1. BiO8P2Y [#164]: ML-r2SCAN shifted to the HSE06 gap + spin-orbit coupling onset of direct absorption at 10 per μm 4.58 eV
2. Ag2PuRb2S4 [#12]: ML-r2SCAN+rVV10 shifted to the HSE06 gap onset of direct absorption at 10 per μm 1.91 eV